{"compound": "K2Ni2NpS4 (potassium nickel neptunium sulfide)", "space_group": "C2/m", "method": "ML-HSE06", "electronic part of the relative permittivity (εel)": 6.32}
{"compound": "Lu2Al2Fe2O9", "space_group": "R3m", "method": "ML-HSE06", "electronic part of the relative permittivity (εel)": 4.07}
{"compound": "NaHgAsO4", "space_group": "Pc", "method": "ML-r²SCAN", "electronic part of the relative permittivity (εel)": 3.44}
{"compound": "BaAgSb", "space_group": "P63/mmc", "method": "ML-HSE06", "electronic part of the relative permittivity (εel)": 11.6}
{"compound": "NaSrP (sodium strontium phosphide)", "space_group": "P-62m", "method": "ML-HSE06", "electronic part of the relative permittivity (εel)": 6.61}
{"compound": "RaCa7H14F2", "space_group": "P2_1", "method": "ML-r²SCAN", "electronic part of the relative permittivity (εel)": 3.63}
{"compound": "Fe4As2O4S5", "space_group": "P1", "method": "ML-r²SCAN", "r2SCAN electronic dielectric constant": 6.78}
{"compound": "Ba3Y3TaSi2O14", "space_group": "P321", "method": "ML-r²SCAN", "r2SCAN electronic dielectric constant": 3.46}
{"compound": "RaTi2O5 (radium titanium oxide)", "space_group": "C2", "method": "ML-r²SCAN", "electronic part of the relative permittivity (εel)": 4.98}
{"compound": "Na2SO3", "space_group": "P2_1/c", "method": "ML-r²SCAN", "electronic part of the relative permittivity (εel)": 2.46}
{"compound": "BaSrCa2Zn2F12", "space_group": "P2/m", "method": "ML-r²SCAN", "electronic part of the relative permittivity (εel)": 2.28}
{"compound": "Rb6Sn2O7 (rubidium tin oxide)", "space_group": "P2_1/c", "method": "ML-r²SCAN", "electronic part of the relative permittivity (εel)": 2.84}
{"compound": "Rb4GeO4", "space_group": "P-1", "method": "ML-r²SCAN", "electronic part of the relative permittivity (εel)": 2.71}
{"compound": "Gd2OS2", "space_group": "P2_1/c", "method": "ML-HSE06", "electronic part of the relative permittivity (εel)": 5.64}
{"compound": "LaBi3O6", "space_group": "I4/mmm", "method": "ML-r²SCAN", "r2SCAN electronic dielectric constant": 5.74}
{"compound": "Tl2InAsN4", "space_group": "Pmn2_1", "method": "ML-HSE06", "electronic part of the relative permittivity (εel)": 7.99}
{"compound": "BaBiAgTeSe2", "space_group": "Cmcm", "method": "ML-HSE06", "electronic part of the relative permittivity (εel)": 10.1}
{"compound": "Ra3ZnNb2O9 (radium zinc niobium oxide)", "space_group": "C2/m", "method": "ML-r²SCAN", "electronic part of the relative permittivity (εel)": 4.81}
{"compound": "Li2CdSiTe2S2", "space_group": "C2", "method": "ML-r²SCAN", "r2SCAN electronic dielectric constant": 5.50}
{"compound": "LiBi5O8", "space_group": "F-43m", "method": "ML-HSE06", "electronic part of the relative permittivity (εel)": 4.94}
{"compound": "Sc2AlN3 (scandium aluminum nitride)", "space_group": "Cmc2_1", "method": "ML-r²SCAN", "electronic part of the relative permittivity (εel)": 6.02}
{"compound": "Ba4Ti3O10 (barium titanium oxide)", "space_group": "Cmce", "method": "ML-r²SCAN+U and HSE06", "electronic part of the relative permittivity (εel)": 4.34}
{"compound": "CsMgNiCl6 (cesium magnesium nickel chloride)", "space_group": "Cmce", "method": "ML-HSE06", "electronic part of the relative permittivity (εel)": 3.78}
{"compound": "RbCrSi2O6", "space_group": "C2/c", "method": "ML-HSE06", "electronic part of the relative permittivity (εel)": 3.08}